Machine-learning estimates, not calculations

Q: What does ML-estimated r2SCAN+rVV10 give for a film of Ca3GeO(121) (Imma) on CaO2(001) (I4/mmm)?
A: The work of separation is 3 J/m².

Task: estimate the ML-estimated r2SCAN+rVV10 result for a film of NbIr3(111) (Pm-3m) on Ti2O(10-10) (P-3m1).
Answer: work of separation 5.8 J/m²

Q: What does ML-estimated r2SCAN+rVV10 give for a film of NdSb(100) (Fm-3m) on TiN(100) (Fm-3m)?
A: The work of separation is 0.9 J/m².

Q: What does ML-estimated r2SCAN+rVV10 give for a film of IrGe(001) (Pnma) on ZnGeP2(100) (I-42d) (remark: this method failed a lab check: work of separation)?
A: The work of separation is 2.3 J/m².

Task: estimate the ML-estimated r2SCAN+rVV10 result for Sc(0001) on top of N-terminated TaN(11−21) (ε-TaN type) (remark: this method has passed no lab check, and failed one on pairs that react).
Answer: work of separation 4.5 J/m²

Q: What does ML-estimated r2SCAN+rVV10 give for a film of La10Si8O3(10-10) (P6/mmm) on ZnTe(110) (F-43m) (remark: this method failed a lab check: work of separation)?
A: The work of separation is 0.9 J/m².

Task: estimate the ML-estimated r2SCAN+rVV10 result for a film of MgV2O6(10-1) (C2/m) on BiO2(111) (C2/c).
Answer: work of separation 0.6 J/m²

Task: estimate the ML-estimated r2SCAN+rVV10 result for a film of NbRu(101) (P4/mmm) on Mo3B2(110) (P4/mbm).
Answer: work of separation 5.5 J/m²

Task: estimate the ML-estimated r2SCAN+rVV10 result for a film of YB2(11-20) (P6/mmm) on CaSnO3(01-12) (R-3) (remark: this method failed a lab check: work of separation).
Answer: work of separation 2 J/m²

Q: What does ML-estimated r2SCAN+rVV10 give for Fd-3m YPt2(111) on I4/mcm CoSn2(110)?
A: The work of separation is 2.8 J/m².

Task: estimate the ML-estimated r2SCAN+rVV10 result for a film of Hf2Si(001) (I4/mcm) on Zr(0001) (P6_3/mmc).
Answer: work of separation 4 J/m²

Q: What does ML-estimated r2SCAN+rVV10 give for a film of SrPd5(0001) (P6/mmm) on SrMg2Bi2(0001) (P-3m1) (remark: this method failed a lab check: work of separation)?
A: The work of separation is 2.5 J/m².

Task: estimate the ML-estimated r2SCAN+rVV10 result for Ni(001) on top of sinoite-type Si2N2O(110) (remark: this method failed its lab check).
Answer: work of separation 2.3 J/m²

Q: What does ML-estimated r2SCAN+rVV10 give for R-3m CuRhO2(01-12) on Fm-3m PbS(100)?
A: The work of separation is 1.3 J/m².

Q: What does ML-estimated r2SCAN+rVV10 give for a film of K3AuO(100) (Pm-3m) on Cr2O3(01-12) (R-3c)?
A: The work of separation is 0.8 J/m².

Task: estimate the ML-estimated r2SCAN+rVV10 result for I4/mmm MoSi2(001) on Im-3m Nb(100).
Answer: work of separation 5.3 J/m²

Task: estimate the ML-estimated r2SCAN+rVV10 result for a film of Ag3Sn(001) (Pmmn) on CuAu(001) (P4/mmm).
Answer: work of separation 2.6 J/m²

Task: estimate the ML-estimated r2SCAN+rVV10 result for Mg(0001) on top of Al2O3(100) (β-gallia type) (remark: this method failed a lab check: a work of adhesion's change between two substrates).
Answer: work of separation 0.3 J/m²

Q: What does ML-estimated r2SCAN+rVV10 give for a film of Ga2O3(0001) (R-3c) on PbF2(111) (Fm-3m)?
A: The work of separation is 1.3 J/m².

Task: estimate the ML-estimated r2SCAN+rVV10 result for a film of YbHg(110) (Pm-3m) on MgTiO3(10-14) (R-3) (remark: this method failed a lab check: work of separation).
Answer: work of separation 1.6 J/m²

Task: estimate the ML-estimated r2SCAN+rVV10 result for a film of TbMg(100) (Pm-3m) on Sr3P2O8(0001) (R-3m) (remark: this method failed a lab check: work of separation).
Answer: work of separation 1.2 J/m²

Task: estimate the ML-estimated r2SCAN+rVV10 result for a film of MoO3(100) (Pnma) on BiFeO3(11-20) (R3c).
Answer: work of separation 0.8 J/m²

Task: estimate the ML-estimated r2SCAN+rVV10 result for a film of Os(10-10) (P6_3/mmc) on Ge(100) (Fd-3m) (remark: this method failed a lab check: work of separation).
Answer: work of separation 3.4 J/m²

Task: estimate the ML-estimated r2SCAN+rVV10 result for a film of NdGa2(0001) (P6/mmm) on Nb3Te(111) (Pm-3n).
Answer: work of separation 3.2 J/m²

Q: What does ML-estimated r2SCAN+rVV10 give for a film of RhTe(10-11) (P6_3/mmc) on CdSe(11-20) (P6_3mc) (remark: this method failed a lab check: work of separation)?
A: The work of separation is 0.9 J/m².

Task: estimate the ML-estimated r2SCAN+rVV10 result for Im-3m Nb(110) on P63/mmc PtSb(10-10).
Answer: work of separation 3 J/m²

Q: What does ML-estimated r2SCAN+rVV10 give for Mg(0001) on ScN(001) (rock salt structure) (remark: this method failed its lab check)?
A: The work of separation is 1 J/m².

Task: estimate the ML-estimated r2SCAN+rVV10 result for a film of TiH2(101) (I4/mmm) on YGa2(11-20) (P6/mmm).
Answer: work of separation 1.9 J/m²

Q: What does ML-estimated r2SCAN+rVV10 give for a film of PtIn2(111) (Fm-3m) on Ni3S2(01-12) (R32)?
A: The work of separation is 2.1 J/m².

Q: What does ML-estimated r2SCAN+rVV10 give for Cu(001) on top of rock salt-type KBr(001) (remark: this method failed a lab check: a work of adhesion's change between two substrates)?
A: The work of separation is 0.4 J/m².

Q: What does ML-estimated r2SCAN+rVV10 give for P63/mmc Ti3Al(10-10) on Fm-3m NiSi2(110)?
A: The work of separation is 3.4 J/m².

Task: estimate the ML-estimated r2SCAN+rVV10 result for Fm-3m Pb(100) on Fm-3m GdSb(100).
Answer: work of separation 0.9 J/m²